These calculated values have been blurred a little, so none is exact.

Here the electron barrier from the first layer into the second for the In$_{0.5625}$Al$_{0.1875}$Ga$_{0.25}$As–In$_{x}$Al$_{1-x}$As (x = 0.375) heterointerface, strained to InP (001) is given by approximate HSE06 + SOC as about 0.62 eV.
[approximate HSE06 + SOC] The electron barrier from the first layer into the second for the Al$_{0.6875}$Ga$_{0.3125}$As$_{0.375}$Sb$_{0.625}$–In$_{0.125}$Ga$_{0.875}$As$_{0.4375}$Sb$_{0.5625}$ heterointerface, strained to InP (001) is -0.70 eV.
The approximate dielectric-dependent hybrid + SOC electron barrier from the first layer into the second for the PbHf$_{x}$Sn$_{1-x}$O$_{3}$ (x = 0.75)–PbZr$_{x}$Hf$_{1-x}$O$_{3}$ (x = 0.5) heterointerface, strained to BaZrO$_{3}$ (001) (remark: this method failed a lab check: barrier for electrons) is about -0.11 eV.
If you need the electron barrier from the first layer into the second for the AlAs$_{1-x}$Sb$_{x}$ (x = 0.5625)–Al$_{0.0625}$Ga$_{0.9375}$As$_{0.4375}$Sb$_{0.5625}$ heterointerface, strained to AlAs$_{0.4375}$Sb$_{0.5625}$ (001), approximate HSE06 + SOC gives -0.7 eV.
The short answer is that the approximate HSE06 + SOC electron barrier from the first layer into the second for the ZnS$_{1-x}$Te$_{x}$ (x = 0.3125)–GaAs heterointerface, strained to GaAs (110) (remark: this method failed a lab check: barrier for electrons) is 0.3 eV.
Our approximate HSE06 + SOC estimate of the electron barrier from the first layer into the second for the Si$_{1-x}$Ge$_{x}$ (x = 0.25)–Si heterointerface, strained to Si$_{0.875}$Ge$_{0.125}$ (001) is -0.3 eV.
Result for the InAs$_{1-x}$Sb$_{x}$ (x = 0.1875)–GaAs$_{1-x}$Sb$_{x}$ (x = 0.8125) heterointerface, strained to GaSb (001), approximate HSE06 + SOC level, electron barrier from the first layer into the second: about 0.7 eV.
Result for the Si$_{1-x}$Ge$_{x}$ (x = 0.875)–Si$_{1-x}$Ge$_{x}$ (x = 0.75) heterointerface, strained to Si$_{0.25}$Ge$_{0.75}$ (110), approximate HSE06 + SOC level, electron barrier from the first layer into the second: about -0.01 eV.
The approximate HSE06 + SOC prediction for the electron barrier from the first layer into the second of Zn0.3125Mg0.6875S0.6875Se0.3125/Zn0.8125Mg0.1875Se on GaAs(001) is about -0.07 eV.
If you need the electron barrier from the first layer into the second for the Al$_{x}$Ga$_{1-x}$As (x = 0.75)–In$_{x}$Ga$_{1-x}$As (x = 0.125) heterointerface, strained to GaAs (001), approximate HSE06 + SOC gives about -0.37 eV.
The approximate HSE06 + SOC value of the electron barrier from the first layer into the second for the Zn$_{0.6875}$Cd$_{0.3125}$S$_{0.375}$Te$_{0.625}$–ZnTe heterointerface, strained to ZnTe (001) is about 0.95 eV.
For a system consisting of the In$_{x}$Al$_{1-x}$P (x = 0.25)–AlAs$_{1-x}$P$_{x}$ (x = 0.375) heterointerface, strained to In$_{0.25}$Al$_{0.75}$P (001), the approximate HSE06 + SOC electron barrier from the first layer into the second is about -0.13 eV.
